According to ML-r2SCAN, double perovskite IrMgNd₂O₆ has a valence-band hole effective mass of 5.0 m_0.
At the ML-r2SCAN level, Al₂₆ZnAs₂₆Te in F4̄3m shows a bulk modulus B0 of 74 GPa.